Y3Ni4PdPt4 (R-3m) / ML-DFT-r2SCAN / enthalpy of formation: -0.76 eV per atom
Al0.6875Ga0.3125As0.5625Sb0.4375/In0.5Al0.5As0.875Sb0.125, coherently strained to (001)-oriented InP / ML-HSE06 + SOC (remark: this method failed a lab check) / conduction-band offset (second layer minus the first layer): -0.51 eV
Na2HgSe2 (I4/mmm) / ML-r2SCAN and r2SCAN+rVV10 / high-frequency dielectric constant ε_∞: 4.70
amorphous N0.6Ti0.4O1.4/GaP gate stack / ML-r2SCAN with hybrid band edges (remark: a learned potential made the glass; this method failed a lab check) / conduction-band offset ΔE_c (insulator relative to the semiconductor): 0.27 eV